Machine-learning estimates, not calculations

[ML-HSE06] monoclinic zirconium(IV) oxide, B(Zr)–Ga(Zr) complex: pair binding energy for Fermi level in the middle of the gap (positive if bound) = 0.3 eV